Machine-learning estimates for real and hypothetical materials (not calculations):

monoclinic HfInNCl$_{2}$ in C2/c, No. 15 was studied in ML-r²SCAN+rVV10, where its gap slope with pressure equals -105 meV/GPa.
Within ML-r²SCAN+rVV10, tetragonal Sr$_{2}$Cd$_{3}$Hg$_{3}$Se$_{6}$O$_{6}$ in I$\bar{4}$2d, No. 122 is found to have a gap slope with pressure of 14 meV/GPa.
Within ML-r²SCAN+U, FeAlO(VO4) in P21 is found to have a gap slope with pressure of -10 meV/GPa.
Within ML-r²SCAN+rVV10, Sr4Se3O in P31 is found to have a gap slope with pressure of 12 meV/GPa.
Within ML-DFT (r2SCAN), tetragonal Ba$_{6}$RaSrO$_{8}$ in I4/mmm, No. 139 is found to have a gap slope with pressure of -42 meV/GPa.
Within ML-DFT (r2SCAN), rhombohedral Gd$_{6}$Hf$_{2}$SnS$_{15}$ in R3c, No. 161 is found to have a gap slope with pressure of 7 meV/GPa.
tetragonal Fr$_{2}$RbCoF$_{6}$ in I4/mcm, No. 140 was studied in ML-r²SCAN+U, where its gap slope with pressure equals -6 meV/GPa.
Within ML-r²SCAN+U, rhombohedral SrNi$_{3}$(SO$_{3}$)$_{4}$ in R32, No. 155 is found to have a gap slope with pressure of 20 meV/GPa.
Mg2YCu2CoO7 in Pmmm was studied in ML-r²SCAN+U, where its gap slope with pressure equals -3 meV/GPa.
Within ML-DFT (r2SCAN), Mg3SmP3 in P6_3/mmc (remark: 4f levels left out) is found to have a gap slope with pressure of -33 meV/GPa.
LuBiV2O8 in I-4m2 was studied in ML-DFT (r2SCAN), where its gap slope with pressure equals -24 meV/GPa.
monoclinic Al$_{4}$PH$_{3}$O$_{10}$ in C2/m, No. 12 was studied in ML-DFT (r2SCAN), where its gap slope with pressure equals 59 meV/GPa.
Within ML-r²SCAN+rVV10, monoclinic K$_{4}$Pr$_{2}$TeSe$_{2}$S$_{4}$ in P2, No. 3 (remark: 4f levels left out) is found to have a gap slope with pressure of -38 meV/GPa.
Within ML-r²SCAN+rVV10, MgCdS2 in Pmn21 is found to have a gap slope with pressure of 51 meV/GPa.
tetragonal KMnP in P4/nmm, No. 129 was studied in ML-r²SCAN+rVV10, where its gap slope with pressure equals -43 meV/GPa.
orthorhombic Cs$_{2}$LiMn$_{8}$F$_{24}$ in Pmma, No. 51 was studied in ML-r²SCAN+U, where its gap slope with pressure equals -35 meV/GPa.